# Values estimated by a neural network for real and hypothetical materials (not calculations)

formula  space group  functional  conduction spin splitting coefficient α [eV Å]
BaHfPoS5  P1  ML-r2SCAN with spin–orbit coupling  0.6348
Cr2Rb2Se7  P-1  ML-r2SCAN with spin–orbit coupling  0.0000
Mg2CaK4H3Br7  I4/mmm  ML-r2SCAN with spin–orbit coupling  0.0000
RbFr3H12F16  C2/c  ML-r2SCAN with spin–orbit coupling  0.0000
GaMg3P3  Cmce  ML-r2SCAN with spin–orbit coupling  0.0000
NiCuSb2O7  I4/mmm  ML-r2SCAN with spin–orbit coupling  0.0000
Al2GeTe4  C2/m  ML-r2SCAN with spin–orbit coupling  0.0000
C5H14Cl2Br2O3Pt  P-1  ML-r2SCAN with spin–orbit coupling  0.0000